Neural-network predictions for possibly hypothetical materials (not first-principles results).

Calculations on the (221) face of cubic barium chloride (Fm-3m) with ML-r2SCAN meta-GGA yield a surface energy of 0.25 J/m2. Calculations on the (102) face of tetragonal Ca2MnSi2O7 (P-421m) with ML-r2SCAN meta-GGA yield a surface energy of 1.05 J/m2. Calculations on the (20-21) face of hexagonal HfTa2C2 (P63/mmc) with ML-r2SCAN meta-GGA yield a surface energy of 2.68 J/m2. Calculations on the (110) face of tetragonal CaMgSe2 (P4/mmm) with ML-r2SCAN+rVV10 yield a surface energy of 0.49 J/m2. Calculations on the (31-1) face of monoclinic Sr2SbCu2S5 (C2/m) with ML-r2SCAN meta-GGA yield a surface energy of 0.38 J/m2. With ML-r2SCAN meta-GGA, we obtain for the (10-12) face of hexagonal Ta3GeC2 (P63/mmc) a surface energy of 1.92 J/m2. With ML-r2SCAN meta-GGA, we obtain for the (011) face of monoclinic SrLuFeRuO6 (Pc) a surface energy of 1.39 J/m2. With ML-r2SCAN meta-GGA, we obtain for the (001) face of monoclinic Li2ZrSe3 (C2/m) a surface energy of 0.38 J/m2. With ML-r2SCAN meta-GGA, we obtain for the (0001) surface of NbNi6Ge (P-6m2) a surface energy of 1.96 J/m2. With ML-r2SCAN meta-GGA, we obtain for the (212) face of tetragonal SrMg6Ag2 (P4/mmm) a surface energy of 0.77 J/m2. With ML-r2SCAN+rVV10, we obtain for the (102) face of tetragonal Sc5Au2Bi (I4/mcm) a surface energy of 1.35 J/m2. Calculations on the (11-20) face of trigonal InSn6Sb5Ru5Au3 (P-3m1) with ML-r2SCAN meta-GGA yield a surface energy of 1.02 J/m2. Calculations on the (123) face of orthorhombic Sc5Pd6Cu (Immm) with ML-r2SCAN meta-GGA yield a surface energy of 1.29 J/m2. Calculations on the (51-2) face of monoclinic Ag2ZnSiTe3S (Cm) with ML-r2SCAN meta-GGA yield a surface energy of 0.31 J/m2. With ML-r2SCAN meta-GGA, we obtain for the (100) face of orthorhombic gallium molybdate (Pbcn) a surface energy of 0.38 J/m2. Calculations on the (10-10) surface of Ca6Sc15CuGe2O25 (R-3) with ML-r2SCAN meta-GGA yield a surface energy of 1.14 J/m2.